Estimates, from a fitted model

ML-estimated total thermal conductivity [W/(cm K)]
Rb1.92Cs0.08ZnBr4 = 0.0060
Ge0.03Si2.97N3.71O0.22 = 0.31
AlAsSeSiTe3 = 0.008
LiY0.54Lu0.46F4 = 0.042
R-3c Sc0.98Yb0.02CoO3 = 0.067
Er2Yb2Gd2C6O21 = 0.031
RbI0.95Br0.05 = 0.017
Sb1.45Cu0.55S3 = 0.012